Formula; Theory; Remark; Effective work function (EWF) [eV]
largely disordered Al3Pt on amorphous Al2O3 with 4.5 O/nm² between them; ML-DFT-r2SCAN; "a learned potential made the glass; this method failed a lab check"; 3.6
crystalline MoVN2 on amorphous SiO2; ML-DFT-r2SCAN; "a learned potential made the glass; this method failed a lab check"; 3.8
LuTa on amorphous ZrO2; ML-DFT-r2SCAN; "a learned potential made the glass; this method failed a lab check"; 3.6
Ta3La in contact with HfO2; ML-DFT-r2SCAN; "a learned potential made the glass; this method failed a lab check"; 3.3
largely disordered TaY in contact with HfO2, with 2 O/nm² at the interface; ML-DFT-r2SCAN; "a learned potential made the glass; this method failed a lab check"; 3.4
Zr3Ti in contact with HfO2; ML-DFT-r2SCAN; "a learned potential made the glass; this method failed a lab check"; 3.5
crystalline Zr3HfN4 in contact with HfO2, with 2 O/nm² at the interface; ML-DFT-r2SCAN; "a learned potential made the glass; this method failed a lab check"; 3.8
crystalline Nb3Ta on amorphous HfO2 with 4.5 O/nm² between them; ML-DFT-r2SCAN; "a learned potential made the glass; this method failed a lab check"; 3.9
Re on amorphous HfO2; ML-DFT-r2SCAN; "a learned potential made the glass; this method failed a lab check"; 4.1
Pt3La on amorphous HfO2 with 2 O/nm² between them; ML-DFT-r2SCAN; "a learned potential made the glass; this method failed a lab check"; 4.5
largely disordered Sc3Pt in contact with ZrO2; ML-DFT-r2SCAN; "a learned potential made the glass; this method failed a lab check"; 3.5
AuNi in contact with HfSiO4; ML-DFT-r2SCAN; "a learned potential made the glass; this method failed a lab check"; 4.9
crystalline ZrTl in contact with Al2O3, with 2 O/nm² at the interface; ML-DFT-r2SCAN; "a learned potential made the glass; this method failed a lab check"; 3.9
NbV in contact with Al2O3, with 7 O/nm² at the interface; ML-DFT-r2SCAN; "a learned potential made the glass; this method failed a lab check"; 4.3
crystalline TiTc on amorphous Al2O3 with 2 O/nm² between them; ML-DFT-r2SCAN; "a learned potential made the glass; this method failed a lab check"; 4.1
ScHf on amorphous Al2O3; ML-DFT-r2SCAN; "a learned potential made the glass; this method failed a lab check"; 3.5
ScY on amorphous ZrO2; ML-DFT-r2SCAN; "a learned potential made the glass; this method failed a lab check"; 3.6
Tl3Nb in contact with SiO2; ML-DFT-r2SCAN; "a learned potential made the glass; this method failed a lab check"; 3.8
La3Ti in contact with HfO2, with 7 O/nm² at the interface; ML-DFT-r2SCAN; "a learned potential made the glass; this method failed a lab check"; 3.3
Bi3Pt in contact with Al2O3; ML-DFT-r2SCAN; "a learned potential made the glass; this method failed a lab check"; 4.3
crystalline WN in contact with HfSiO4; ML-DFT-r2SCAN; "a learned potential made the glass; this method failed a lab check"; 4.5
crystalline Ti3Ag in contact with Al2O3; ML-DFT-r2SCAN; "a learned potential made the glass; this method failed a lab check"; 3.7
GaNi on amorphous HfO2; ML-DFT-r2SCAN; "a learned potential made the glass; this method failed a lab check"; 4.0
crystalline AlWN2 in contact with ZrO2, with 2 O/nm² at the interface; ML-DFT-r2SCAN; "a learned potential made the glass; this method failed a lab check"; 3.8
Bi3Ir in contact with ZrO2; ML-DFT-r2SCAN; "a learned potential made the glass; this method failed a lab check"; 4.3
Re3Bi on amorphous HfO2; ML-DFT-r2SCAN; "a learned potential made the glass; this method failed a lab check"; 4.4
Au3La in contact with HfO2; ML-DFT-r2SCAN; "a learned potential made the glass; this method failed a lab check"; 3.6
crystalline TaWC2 on amorphous ZrO2; ML-DFT-r2SCAN; "a learned potential made the glass; this method failed a lab check"; 4.0
LuV on amorphous Al2O3; ML-DFT-r2SCAN; "a learned potential made the glass; this method failed a lab check"; 3.3
SiNb on amorphous HfO2; ML-DFT-r2SCAN; "a learned potential made the glass; this method failed a lab check"; 3.9
largely disordered Al3Ir on amorphous ZrO2; ML-DFT-r2SCAN; "a learned potential made the glass; this method failed a lab check"; 3.6
crystalline Zr3TiN4 in contact with Al2O3; ML-DFT-r2SCAN; "a learned potential made the glass; this method failed a lab check"; 3.1